Approximate values: calculated results with some random noise added.

The approximate r²SCAN result for the binding energy (positive if they attract) (N_O(+3) + W_Hf(+2) → N_O–W_Hf(+5)) of a W–N defect pair (W_{Hf}–N_{O}) in ordered Hf0.5Zr0.5O2 (Pc, No. 7, an ordered alloy) (remark: N_O–W_Hf(+5) may not be converged; a level of N_O–W_Hf may be missing) is -0.1 eV.
Q: What is the approximate HSE06 binding energy (positive if they attract) (P_N(0) + Sc_Ga(0) → P_N–Sc_Ga(0)) for a Sc–P defect pair (Sc_{Ga}–P_{N}) in α-gallium(III) nitride? A: about -0.64 eV.
The binding energy (positive if they attract) (I_Te(+1) + v_Cd(0) → I_Te–v_Cd(+1)) that approximate HSE06 assigns to I on Te's site next to a vacancy of Cd in zinc-blende CdTe (F-43m) is about 0.7 eV.
If you need the binding energy (positive if they attract) (Fermi level at the conduction band's bottom) for Al on Hf's site next to Y on Zr's site in HfZrO4 (Pc, an ordered alloy), approximate HSE06 gives about 0.47 eV.
With approximate PBE0, the binding energy (positive if they attract) (N_O(-1) + W_In(+3) → N_O–W_In(+2)) for N on O's site next to W on In's site in bixbyite In2O3 (Ia-3) is 1.82 eV.
Within the approximate HSE06 approximation, the binding energy (positive if they attract) (Fe_Ga(0) + Li_Ga(-2) → Fe_Ga–Li_Ga(-2)) for a Li–Fe defect pair (Li_{Ga}–Fe_{Ga}) in wurtzite gallium(III) nitride (P63mc, No. 186) takes the value 0.03 eV.
